Surrogate-model predictions

At the estimated r2SCAN+rVV10 level, the cubic TiIr3(100)/orthorhombic SrBi2Ta2O9(100) interface (remark: this method failed a lab check: work of separation) shows a work of separation W_sep of 3.38 J m⁻².
At the estimated r2SCAN+rVV10 level, the cubic LuRh2(111)/monoclinic TaAs2(20-1) interface shows a work of separation W_sep of 2.97 J m⁻².
At the estimated r2SCAN+rVV10 level, the tetragonal NbTe4(111)/trigonal Mg3Sb2(0001) interface (remark: this method failed a lab check: work of separation) shows a work of separation W_sep of 0.78 J m⁻².
At the estimated r2SCAN+rVV10 level, the cubic Na2Se(110)/cubic K2Se(110) interface shows a work of separation W_sep of 0.38 J m⁻².
At the estimated r2SCAN+rVV10 level, the SnSe(010) [Cmcm]/rhombohedral TlBiS2(0001) interface shows a work of separation W_sep of 0.28 J m⁻².
At the estimated r2SCAN+rVV10 level, the triclinic Mg2V2O7(001)/cubic CsBr(110) interface shows a work of separation W_sep of 0.35 J m⁻².
At the estimated r2SCAN+rVV10 level, the trigonal Ta2C(0001)/trigonal PtSe2(0001) interface shows a work of separation W_sep of 2.46 J m⁻².
According to estimated r2SCAN+rVV10, the tetragonal CoSn2(101)/rhombohedral PtTe(0001) interface has a work of separation W_sep of 0.72 J m⁻².
At the estimated r2SCAN+rVV10 level, the NiAs-type RhTe(10-10)/hexagonal NbAu2(10-11) interface shows a work of separation W_sep of 1.7 J m⁻².
At the estimated r2SCAN+rVV10 level, Fm-3m InTe(111) on P-3m1 SrZn2As2(0001) (remark: this method failed a lab check: work of separation) shows a work of separation W_sep of 0.79 J m⁻².
According to estimated r2SCAN+rVV10, Immm Ti3B4(001) on C2/c LuNbO4(110) (remark: this method failed a lab check: work of separation) has a work of separation W_sep of 1.41 J m⁻².
According to estimated r2SCAN+rVV10, the hexagonal Re(0001)/hexagonal BaAgSb(11-20) interface (remark: this method failed a lab check: work of separation) has a work of separation W_sep of 2.19 J m⁻².
At the estimated r2SCAN+rVV10 level, the polar orthorhombic ZrO2(110)/cubic CsAu(110) interface shows a work of separation W_sep of 0.77 J m⁻².
According to estimated r2SCAN+rVV10, the hexagonal close-packed Lu(0001)/tetragonal Pt2Si(101) interface has a work of separation W_sep of 3.93 J m⁻².
At the estimated r2SCAN+rVV10 level, P4/mmm CoPt(100) on P-4m2 AlInP2(112) [zincblende (110)] (remark: this method failed a lab check: work of separation) shows a work of separation W_sep of 2.32 J m⁻².
At the estimated r2SCAN+rVV10 level, Pm-3m LaZn(111) on P63/mmc Ru(0001) shows a work of separation W_sep of 3.33 J m⁻².
At the estimated r2SCAN+rVV10 level, the α-Ti3AlC2(0001)/tetragonal ZnGeP2(101) interface (remark: this method failed a lab check: work of separation) shows a work of separation W_sep of 3.16 J m⁻².
According to estimated r2SCAN+rVV10, the CrB-type NiB(010)/hexagonal Ru(10-10) interface has a work of separation W_sep of 4.26 J m⁻².
At the estimated r2SCAN+rVV10 level, Pnma TiSi(110) on Fd-3m Ca2Ta2O7(110) (remark: this method failed a lab check: work of separation) shows a work of separation W_sep of 1.04 J m⁻².
At the estimated r2SCAN+rVV10 level, the tetragonal Nb5Si3(110)/chalcopyrite CuInTe2(110) interface (remark: this method failed a lab check: work of separation) shows a work of separation W_sep of 2.41 J m⁻².
According to estimated r2SCAN+rVV10, Fm-3m PmPo(100) on I-43m Ca4Al6O13(100) (remark: this method failed a lab check: work of separation) has a work of separation W_sep of 1.03 J m⁻².
According to estimated r2SCAN+rVV10, the hexagonal Dy(10-10)/cubic RuAl(110) interface has a work of separation W_sep of 3.39 J m⁻².
At the estimated r2SCAN+rVV10 level, MnP-structured NiSi(210) covered by CuAu(101) (remark: this method has passed no lab check, and failed one on pairs that react) shows a work of separation W_sep of 2.61 J m⁻².
At the estimated r2SCAN+rVV10 level, the tetragonal MgF2(110)/defect chalcopyrite ZnIn2Te4(100) interface shows a work of separation W_sep of 0.17 J m⁻².
According to estimated r2SCAN+rVV10, the FeB-type ZrGe(001)/cubic FeNi3(100) interface has a work of separation W_sep of 3.31 J m⁻².
According to estimated r2SCAN+rVV10, the full-Heusler Co2FeGa(111)/monoclinic TaAs2(20-1) interface has a work of separation W_sep of 3.24 J m⁻².
At the estimated r2SCAN+rVV10 level, the cubic YSb(100)/cubic OsSi(100) interface (remark: this method failed a lab check: work of separation) shows a work of separation W_sep of 2.28 J m⁻².
At the estimated r2SCAN+rVV10 level, rock salt-structured HfN(001) covered by Nb(110) (remark: this method has passed no lab check, and failed one on pairs that react) shows a work of separation W_sep of 3.34 J m⁻².
At the estimated r2SCAN+rVV10 level, the face-centered cubic Pd(100)/antifluorite Rh2P(111) interface shows a work of separation W_sep of 3.05 J m⁻².
According to estimated r2SCAN+rVV10, the CsCl-type HoMg(110)/tetragonal TaO2(100) interface has a work of separation W_sep of 2.39 J m⁻².
At the estimated r2SCAN+rVV10 level, Pm-3m ErMg(100) on P6/mmm LaCu2(10-11) shows a work of separation W_sep of 2.17 J m⁻².
At the estimated r2SCAN+rVV10 level, the bct In(101)/layered hexagonal MgMoN2(10-12) interface (remark: this method failed a lab check: work of separation) shows a work of separation W_sep of 1.28 J m⁻².